# Approximate values from a learned model for materials that may not exist

Pt(001)/CrB-type VB(111) / ML-r²SCAN+rVV10 (remark: this method failed a lab check) / work of separation 5.03 J/m²
Ti2NbC2 (C2/m) / ML-r²SCAN / plasma frequency 3.45 eV
ScRhAl5 (P4/mmm) / ML-r²SCAN / shear modulus 74 GPa
CrCoAsS2 (Pca21) / ML-HSE06 / estimated band gap 0.00 eV
Ge₅₁Se₄₉ glass / ML-r²SCAN+rVV10 (remark: a learned potential made the glass) / formation energy -0.11 eV/atom
BiIn₃O₇ (Cmcm, no. 63) / ML-r²SCAN / estimated band gap 0.65 eV
β-Al₁.₂₅In₀.₂₅Ga₀.₅O₃/β-Al₀.₇₅Ga₁.₂₅O₃ heterostructure on β-Ga₂O₃(001) / an ML model of a dielectric-dependent hybrid + spin-orbit coupling (remark: this method failed a lab check) / electron barrier from the first layer into the second -0.03 eV
Ba2LaIrO6 (P42/mnm) / ML-r²SCAN / formation energy -2.52 eV per atom